Within ML-r2SCAN meta-GGA, orthorhombic Ca4SnO2 [Pnma] (at 300 K) is found to have an isotopically pure lattice thermal conductivity of 2.52 W/(m K). MgSb2O6(101) [P4_2/mnm] on top of PbS(100) [Fm-3m] was studied in ML-r²SCAN+rVV10 with HSE06 band edges, where its valence offset (film less substrate) equals -3.16 eV. Within ML-r²SCAN, without spin-orbit coupling, over all directions, tetragonal KZnGa3As4 [P-42m] is found to have a mean electron effective mass of 0.117 m_e. A Si substitutional on vanadium (Si_V) in triclinic CaB6V4O20 [P-1] was studied in ML-r²SCAN with HSE06 band edges (remark: further charges may be stable), where its transition level above valence band (0/-1) equals 1.80 eV. Within ML-r²SCAN with HSE06's shift, amorphous InSbTe (atomic ratio In:Sb:Te = 5:25:70) (remark: a learned potential made the glass; this method failed a lab check) is found to have an estimated Tauc gap of 0.55 eV. Within ML-r2SCAN meta-GGA, cubic PbBi2ThSi3O12 [P2_13] is found to have a shear modulus of 43.3 GPa. the Sn0.03125Si0.96875–Ge0.5Si0.5 heterointerface on a (001) GaAs substrate was studied in ML-HSE06 + SOC (remark: this method failed a lab check), where its hole barrier from the first layer into the second equals -0.21 eV. YRh4Sn [F-43m] was studied in ML-r2SCAN meta-GGA, where its shear modulus equals 57 GPa. Within ML-r²SCAN with HSE06 band edges, a film of Co2Si on Si(100), with La segregation (remark: this method failed a lab check) is found to have an electron barrier of 0.36 eV. Within ML-r2SCAN meta-GGA, an orthorhombic Pd2S(001) slab [Pnma] is found to have a surface energy of 0.69 J/m2. cubic Tl2ZrBr6 [Fm-3m] was studied in ML-r²SCAN+rVV10, where its hole mass equals 1.24 m_e. Within ML-r²SCAN+rVV10 with HSE06 band edges, C(111) [Fd-3m] on top of KNbO3(010) [Amm2] is found to have a valence offset (film less substrate) of 1.68 eV.